Surrogate-model predictions for known or invented materials (not calculations).

[ML-r²SCAN] monoclinic Hf2Nb9CN8 [C2/m]: room-temperature resistivity = 48 uOhm cm
[ML-r²SCAN+rVV10] TiAl3(001)/MgTiO3(0001) (remark: this method failed a lab check): work of separation (WoS) = 1.36 J/m^2
[ML-r²SCAN] orthorhombic La4CuAu3 [Pmm2]: Drude plasma frequency = 3.69 eV
[ML-r²SCAN+rVV10] monoclinic Sr2ZnBiN [P21/m]: shear modulus G = 29.3 GPa
[ML-HSE06 with spin-orbit coupling] monoclinic Be2Sn2SbAs3 [C2]: predicted band gap = 0.79 eV
[ML-HSE] amorphous Si56La44 oxynitride with 37% N (remark: a learned potential made the glass): predicted E_gap (incl. tail states) = 4.15 eV
[ML-r²SCAN with HSE06's shift] amorphous BiZrHfOx (Bi:Zr:Hf = 68:21:11) (remark: a learned potential made the glass; this method failed a lab check): predicted Tauc-plot optical bandgap = 3.30 eV
[ML-RPBE] (0001)-oriented rhombohedral Na3Sc3SnSe8 surface [R-3m]: O adsorption energy (RPBE) = 1.81 eV